lanthanum aluminum oxide (space group P6_3cm, #185), La vacancy migration, ion charge: 3, path: the easiest
functional: ML-r2SCAN on a learned potential's paths
migration barrier: 2.46 eV

PAlN2 (space group Pna2_1, #33), Al vacancy migration, ion charge: 3, path: the easiest
functional: ML-r2SCAN on a learned potential's paths
migration barrier: 1.77 eV

Ta4PtC3 (space group P63/mmc), Pt migration by the interstitial mechanism, path: the easiest
functional: ML-r2SCAN on a learned potential's paths
migration barrier: 0.81 eV

SrPdO3 (space group Pnma, #62), O vacancy migration, path: the easiest
functional: ML-r2SCAN on a learned potential's paths
migration barrier: 1.30 eV

SrPt5 (space group P6/mmm), Pt migration by the interstitial mechanism, path: the easiest
functional: ML-r2SCAN on a learned potential's paths
migration barrier: 1.38 eV

CaMn(CO3)2 (space group P-3), Ca migration by the vacancy mechanism, charge: 2, path: the easiest
functional: ML-r2SCAN on a learned potential's paths
migration barrier: 1.85 eV

Y6WO12 (space group R-3, #148), O vacancy migration, ion charge: -2, path: the easiest
functional: ML-HSE06 on a learned potential's paths
migration barrier: 1.04 eV

skutterudite RuSb3, Sb_i migration, path: the easiest
functional: ML-r2SCAN on a learned potential's paths
migration barrier: 0.66 eV

Zn (space group Fm-3m), Zn migration by the vacancy mechanism, path: the easiest
functional: ML-r2SCAN on a learned potential's paths
migration barrier: 0.24 eV

Cd4TeSe3 (space group P-43m), Cd migration by the vacancy mechanism, charge: 2, path: the easiest
functional: ML-r2SCAN+rVV10 on a learned potential's paths
migration barrier: 0.82 eV

Sr2Te6O13 (space group C2/m, #12), Sr vacancy migration, ion charge: 2, path: the easiest
functional: ML-r2SCAN+U on a learned potential's paths
migration barrier: 1.50 eV

ordered Mg0.5Zn0.5Te (space group P-4m2, #115), Mg vacancy migration, ion charge: 2, path: the easiest
functional: ML-r2SCAN+rVV10 on a learned potential's paths
migration barrier: 0.81 eV

BaPTe3 (space group P21/c), Ba migration by the vacancy mechanism, charge: 2, path: the easiest
functional: ML-r2SCAN on a learned potential's paths
migration barrier: 1.05 eV

Co2O3 (space group C2/c), Co migration by the vacancy mechanism, charge: 2, path: the easiest
functional: ML-r2SCAN on a learned potential's paths
migration barrier: 1.67 eV

dibarium titanate (space group Pbam, #55), Ba vacancy migration, ion charge: 2, path: the easiest
functional: ML-HSE06 on a learned potential's paths
migration barrier: 0.59 eV

Cs2RbCoF6 (space group Immm, #71), Rb_i migration, ion charge: 1, path: the easiest
functional: ML-r2SCAN+U+rVV10 on a learned potential's paths
migration barrier: 0.18 eV